Rough figures, taken from calculations and perturbed at random.

Entry for a complex of a native oxygen interstitial and a fluorine-for-oxygen substitution (O$_{\mathrm{i}}$–F$_{\mathrm{O}}$) in ferroelectric orthorhombic HfO$_{2}$ (remark: the host may rearrange around F_O–O_i(-3)): approximate r2SCAN metastable (2−/3−) thermodynamic transition level above the valence band edge = 4.0 eV.
We report the approximate r2SCAN metastable (2+/+) thermodynamic transition level above the valence band edge for In on Ga's site next to interstitial Ga in β-Ga2O3 (C2/m) as about 2.57 eV.
The predicted metastable (−/2−) thermodynamic transition level above the valence band edge for a complex of a strontium-for-hafnium substitution and a nitrogen-for-oxygen substitution (Sr$_{\mathrm{Hf}}$–N$_{\mathrm{O}}$) in monoclinic HfO$_{2}$, using approximate HSE06, is 2.8 eV.
With the approximate r2SCAN functional, the metastable (−/2−) thermodynamic transition level above the valence band edge for Al on Hf's site next to a vacancy of O in HfO2 (Pca21) works out to about 4.8 eV.
Entry for a complex of antisite silicon on the carbon sublattice and a scandium-for-silicon substitution (Si$_{\mathrm{C}}$–Sc$_{\mathrm{Si}}$) in 4H-SiC: approximate HSE06 metastable (3+/2+) thermodynamic transition level above the valence band edge = 1.09 eV.
We report the approximate r2SCAN metastable acceptor ionization energy (0/−) for a complex of a zinc monovacancy and a magnesium-for-zinc substitution (V$_{\mathrm{Zn}}$–Mg$_{\mathrm{Zn}}$) in ZnGaInO$_{4}$ (P2/m, long-range-ordered alloy) (remark: the host may rearrange around Mg_Zn–v_Zn(0)) as about -0.1 eV.
Approximate HSE06 predicts the metastable (4+/3+) thermodynamic transition level above the valence band edge for a complex of a zirconium-for-indium substitution and a nitrogen-for-oxygen substitution (Zr$_{\mathrm{In}}$–N$_{\mathrm{O}}$) in bixbyite In$_{2}$O$_{3}$ (Ia$\bar{3}$) (remark: N_O–Zr_In(+3) has rearranged away from the named sites) to be about 1.01 eV.
